Estimates, from a fitted model

# ML-estimated bandgap [electron volts]; ML-estimated linear expansion coefficient [10⁻⁶ K⁻¹]; ML-estimated Debye temperature [kelvin]
Al$_4$B$_{1.6}$Bi$_{0.4}$O$_9$ is 5.2 7.1 700
Mg$_{0.89}$Sn$_{0.11}$O is 5.8 11.6 743
Cd$_{0.9}$Mg$_{0.1}$O is 2.7 10.8 323
Rb0.08Na0.92S2 is 2.4 29.1 250
Li$_2$Cd$_{0.15}$Zn$_{0.85}$GeS$_4$ is 3.2 10.0 340
Ce0.8La0.2O1.915 is 3.2 11.3 441
EuPd$_3$Se$_{0.6}$S$_{3.4}$ is 0.8 11.3 246
SrLiGaS$_3$ is 3.7 14.5 318